Estimates for ideal, clean interfaces

{"formula": "hexagonal ZrNi3(0001)/tetragonal MgH2(101) interface", "xc": "estimated r2SCAN+rVV10", "remark": "this method failed a lab check: work of separation", "W_sep [J m⁻²]": 2.2}
{"formula": "cubic Rh(110)/tetragonal Hf3Si2(100) interface", "xc": "estimated r2SCAN+rVV10", "W_sep [J m⁻²]": 5.7}
{"formula": "orthorhombic Ni2Si(001)/orthorhombic InI(010) interface", "xc": "estimated r2SCAN+rVV10", "remark": "this method failed a lab check: work of separation", "W_sep [J m⁻²]": 1.3}
{"formula": "tetragonal Nb3Si(100)/orthorhombic Rb2PtS2(001) interface", "xc": "estimated r2SCAN+rVV10", "remark": "this method failed a lab check: work of separation", "W_sep [J m⁻²]": 0.9}
{"formula": "cubic Li2S(110)/orthorhombic LaInO3(001) interface", "xc": "estimated r2SCAN+rVV10", "W_sep [J m⁻²]": 1.3}
{"formula": "Pm-3m RuAl(110) on R-3m SrCN2(11-20)", "xc": "estimated r2SCAN+rVV10", "remark": "this method failed a lab check: work of separation", "W_sep [J m⁻²]": 0.9}
{"formula": "hexagonal Nb2AlC(0001)/rhombohedral KPrO2(0001) interface", "xc": "estimated r2SCAN+rVV10", "remark": "this method failed a lab check: work of separation", "W_sep [J m⁻²]": 0.4}
{"formula": "monoclinic HfZrO4(102) [ferroelectric hafnia (210)]/tetragonal Zr3GeO8(101) interface", "xc": "estimated r2SCAN+rVV10", "W_sep [J m⁻²]": 3}
{"formula": "cubic Au(110)/cubic CsPbBr3(100) interface", "xc": "estimated r2SCAN+rVV10", "remark": "this method failed a lab check: work of separation", "W_sep [J m⁻²]": 0.7}
{"formula": "rhombohedral Ti8C5(0001)/cubic NdSb(100) interface", "xc": "estimated r2SCAN+rVV10", "W_sep [J m⁻²]": 2.3}
{"formula": "F-43m ZnSe(110) on Fm-3m CaF2(110)", "xc": "estimated r2SCAN+rVV10", "W_sep [J m⁻²]": 0.7}
{"formula": "hexagonal ThIr5(10-10)/cubic LuMg(110) interface", "xc": "estimated r2SCAN+rVV10", "W_sep [J m⁻²]": 4.8}
{"formula": "R-3m Bi4Se3(0001) on I4/mcm Mo2B(101)", "xc": "estimated r2SCAN+rVV10", "W_sep [J m⁻²]": 2.2}
{"formula": "cubic Au(111)/rhombohedral HgIn(01-12) interface", "xc": "estimated r2SCAN+rVV10", "W_sep [J m⁻²]": 1.6}
{"formula": "rhombohedral Bi(0001)/hexagonal Nb3S4(10-10) interface", "xc": "estimated r2SCAN+rVV10", "W_sep [J m⁻²]": 1}
{"formula": "Fm-3m K2O(111) on P-3m1 La2O3(0001)", "xc": "estimated r2SCAN+rVV10", "W_sep [J m⁻²]": 0.3}
{"formula": "C2/m Ni3Sn4(001) on R-3m TlSbTe2(01-12)", "xc": "estimated r2SCAN+rVV10", "remark": "this method failed a lab check: work of separation", "W_sep [J m⁻²]": 0.9}
{"formula": "P213 CoSi(110) on P4/mmm MnIr(110)", "xc": "estimated r2SCAN+rVV10", "W_sep [J m⁻²]": 4}
{"formula": "cubic TaIr3(100)/monoclinic As2Te3(001) interface", "xc": "estimated r2SCAN+rVV10", "remark": "this method failed a lab check: work of separation", "W_sep [J m⁻²]": 3.3}
{"formula": "cubic Ta3Al2C(110)/orthorhombic CaAg(001) interface", "xc": "estimated r2SCAN+rVV10", "W_sep [J m⁻²]": 2.2}
{"formula": "tetragonal CuGaSe2(110)/tetragonal AgLaOS(001) interface", "xc": "estimated r2SCAN+rVV10", "W_sep [J m⁻²]": 0.9}
{"formula": "hexagonal La10Si8O3(10-10)/cubic Th(100) interface", "xc": "estimated r2SCAN+rVV10", "W_sep [J m⁻²]": 1.9}
{"formula": "P63/mmc Cd(0001) on Im-3m W(111)", "xc": "estimated r2SCAN+rVV10", "W_sep [J m⁻²]": 2.5}
{"formula": "P-62m SrAs(10-10) on P4/nmm BaZrN2(001)", "xc": "estimated r2SCAN+rVV10", "W_sep [J m⁻²]": 0.7}